# Approximate values from a learned model (not simulated directly)

Task: estimate the ML-r²SCAN result for La4Zn3Ge (Pmm2).
Answer: elastic shear modulus 18.8 GPa

Q: What does ML-r²SCAN give for Mg3Cd5Te4S4 (Cmc21)?
A: The elastic shear modulus is 15.6 GPa.

Task: estimate the ML-r²SCAN result for Sr2CuO7 (P-4m2).
Answer: elastic shear modulus 23.7 GPa

Q: What does ML-r²SCAN give for NaAgO (P63/mmc)?
A: The elastic shear modulus is 23.5 GPa.

Task: estimate the ML-r²SCAN result for Mn3CoPd2As3 (Amm2).
Answer: elastic shear modulus 39.5 GPa

Q: What does ML-r²SCAN give for ZrTiGaCu (Cmcm)?
A: The elastic shear modulus is 59 GPa.

Task: estimate the ML-r²SCAN result for Al2VO4 (R-3m).
Answer: elastic shear modulus 49.1 GPa

Q: What does ML-r²SCAN give for CsMn7NiGe3 (P3m1)?
A: The elastic shear modulus is 22.2 GPa.